Surrogate-model predictions

ML-r2SCAN run on polar orthorhombic HfO2, P interstitial, q = +3 finished: migration barrier = 1.44 eV
estimated HSE06 run on 4H-SiC, interstitial Li directly beside a single Te atom replacing C (remark: shallow levels aren't counted) finished: transition level above valence band (+1/-1) = 3.09 eV